Compound; Symmetry; Case; Method; Remark; Result
BeTe4Zn3; I-42m; Al_{Zn} defect, under the most favorable growth conditions for the defect; ML-r2SCAN+rVV10 with HSE06 band edges; further charges may be stable; E_f(q = -1, E_F = E_VBM) 3.71 eV
BiIn2O8Sb; Cmmm; -; ML-DFT-r2SCAN; -; mean phonon frequency 350 cm-1
Bi2InZn; P4/mmm; -; ML-DFT-r2SCAN; -; solar-weighted absorptance of an optically thick sample 21.7 %
BF2H15O2P2Se17; P4/m; -; ML-r2SCAN+rVV10 shifted to the HSE06 gap; -; α at 589 nm (direct transitions only) 0.0 per μm
C4S3Sb4Sc12Se; Cc; -; ML-DFT-r2SCAN; -; reflectance (λ = 550 nm) 39.3 %
SePtCu4; Cmcm; -; ML-DFT-r2SCAN; -; bare intraband plasma frequency ħω_p 3.82 eV
orthorhombic antiperovskite Ba3GeO; -; -; ML-r2SCAN+rVV10; -; net magnetization 0.000 Bohr magnetons per atom
BrKS3; Pmna; -; ML-DFT-r2SCAN; -; atomic volume 29.0 Å^3/atom
Cs2RbScF6; Fm-3m; -; ML-r2SCAN shifted to the HSE06 gap; -; n at 589 nm 1.49
Ga5Pb; Cmmm; -; ML-DFT-r2SCAN; -; net magnetization 0.000 Bohr magnetons per atom
Ca3FP3Si; C2/c; -; ML-r2SCAN shifted to the HSE06 gap; -; n at 589 nm 2.97
ErRhSn; P-62m; -; ML-DFT-r2SCAN; -; universal elastic anisotropy index 0.89